TiTe2–1L-WSSe (S side down) interface by ML-r2SCAN+rVV10 with HSE06 band edges (remark: this method failed a lab check) → electron barrier 0.96 eV
W(110)–1L-SnSe interface by ML-r2SCAN+rVV10 with HSE06 band edges (remark: this method failed a lab check) → electron barrier 0.74 eV
monolayer WSi2N4 on Td-WTe2 by ML-r2SCAN+rVV10 with HSE06 band edges (remark: this method failed a lab check) → electron barrier 1.58 eV
Nb(100)–1L-ZrSe2 interface by ML-r2SCAN+rVV10 with HSE06 band edges (remark: this method failed a lab check) → electron barrier 0.43 eV
Bi(0001)–1L-h-BN interface by ML-r2SCAN+rVV10 with HSE06 band edges (remark: this method failed a lab check) → electron barrier 2.83 eV
Ir(111)–1L-h-BN interface by ML-r2SCAN+rVV10 with HSE06 band edges (remark: this method failed a lab check) → electron barrier 3.76 eV
Ti(0001)–1L-PbI2 interface by ML-r2SCAN+rVV10 with HSE06 band edges (remark: this method failed a lab check) → electron barrier 1.24 eV
monolayer PtTe2 on ZrTe2 by ML-r2SCAN+rVV10 with HSE06 band edges (remark: this method failed a lab check) → electron barrier 0.88 eV
Ta2Se–1L-phosphorene interface by ML-r2SCAN+rVV10 with HSE06 band edges (remark: this method failed a lab check) → electron barrier 0.31 eV
NbN(100)–1L-InSe interface by ML-r2SCAN+rVV10 with HSE06 band edges (remark: this method failed a lab check) → electron barrier 0.27 eV
monolayer WSi2N4 on Ag(110) by ML-r2SCAN+rVV10 with HSE06 band edges (remark: this method failed a lab check) → electron barrier 0.50 eV
Bi(0001)–1L-ZrS2 interface by ML-r2SCAN+rVV10 with HSE06 band edges (remark: this method failed a lab check) → electron barrier 0.25 eV
Os(10-10)–1L-GaTe interface by ML-r2SCAN+rVV10 with HSE06 band edges (remark: this method failed a lab check) → electron barrier 0.85 eV
RhTe2–1L-HfSe2 interface by ML-r2SCAN+rVV10 with HSE06 band edges (remark: this method failed a lab check) → electron barrier 0.33 eV
Pt(110)–1L-PtTe2 interface by ML-r2SCAN+rVV10 with HSE06 band edges (remark: this method failed a lab check) → electron barrier 1.02 eV
As(0001)–1L-Sb2Te3 interface by ML-r2SCAN+rVV10 with HSE06 band edges (remark: this method failed a lab check) → electron barrier -0.11 eV
NbC(100)–1L-Bi2Se3 interface by ML-r2SCAN+rVV10 with HSE06 band edges (remark: this method failed a lab check) → electron barrier -0.89 eV
HfTe2–1L-ZrS2 interface by ML-r2SCAN+rVV10 with HSE06 band edges (remark: this method failed a lab check) → electron barrier 0.26 eV
monolayer Sb2Te3 on Ag(111) by ML-r2SCAN+rVV10 with HSE06 band edges (remark: this method failed a lab check) → electron barrier -0.32 eV
MoSi2(110)–1L-ZrNCl interface by ML-r2SCAN+rVV10 with HSE06 band edges (remark: this method failed a lab check) → electron barrier 0.11 eV
monolayer SnS2 on ZrC(100) by ML-r2SCAN+rVV10 with HSE06 band edges (remark: this method failed a lab check) → electron barrier 0.14 eV
Pt(110)–1L-SnSe interface by ML-r2SCAN+rVV10 with HSE06 band edges (remark: this method failed a lab check) → electron barrier 0.68 eV
Rh(100)–1L-phosphorene interface by ML-r2SCAN+rVV10 with HSE06 band edges (remark: this method failed a lab check) → electron barrier 0.38 eV
VS2–1L-HfSe2 interface by ML-r2SCAN+rVV10 with HSE06 band edges (remark: this method failed a lab check) → electron barrier 0.77 eV
Zn(0001)–1L-BiOI interface by ML-r2SCAN+rVV10 with HSE06 band edges (remark: this method failed a lab check) → electron barrier -0.33 eV
As(01-12)–1L-α-In2Se3 (octahedral In down) interface by ML-r2SCAN+rVV10 with HSE06 band edges (remark: this method failed a lab check) → electron barrier -0.33 eV
monolayer ZrNCl on TaS2 by ML-r2SCAN+rVV10 with HSE06 band edges (remark: this method failed a lab check) → electron barrier 1.51 eV
monolayer WSSe (Se side down) on Y(10-10) by ML-r2SCAN+rVV10 with HSE06 band edges (remark: this method failed a lab check) → electron barrier 0.72 eV
HfSiS–1L-MoS2 interface by ML-r2SCAN+rVV10 with HSE06 band edges (remark: this method failed a lab check) → electron barrier 0.66 eV
monolayer HfSe2 on Cu(111) by ML-r2SCAN+rVV10 with HSE06 band edges (remark: this method failed a lab check) → electron barrier 0.17 eV
Pd(111)–1L-HfSe2 interface by ML-r2SCAN+rVV10 with HSE06 band edges (remark: this method failed a lab check) → electron barrier 0.40 eV
monolayer MoSSe (S side down) on PtTe by ML-r2SCAN+rVV10 with HSE06 band edges (remark: this method failed a lab check) → electron barrier 0.55 eV